Approximate values: calculated results with some random noise added.

Property: impurity energy difference (Al0.25Ga0.75N bulk minus GaN bulk); system: Be substituting for Al or Ga at the Al0.25Ga0.75N/GaN(0001) interface (at a coverage of 2.85 × 10¹⁴ atoms cm⁻²); approximate HSE06 value: 0.05 eV.
Applied to aluminum substituted for germanium or silicon at the interface of Ge grown on Si(111) (at a coverage of 1.95 × 10¹⁴ atoms cm⁻²), approximate HSE06 gives the partitioning energy (bulk Ge minus bulk Si) as -0.8 eV.
Within approximate r2SCAN, the impurity energy difference (AlN bulk minus GaN bulk) for Sb in place of N at the interface of AlN on GaN(0001) (2.85×10¹⁴ per cm²) comes to about 2.1 eV.
Going by approximate HSE06, the partitioning energy (bulk Ge minus bulk Si) for indium substituted for germanium or silicon at the interface of Ge grown on Si(110) (at a coverage of 1.59 × 10¹⁴ atoms cm⁻²) should be about -0.5 eV.
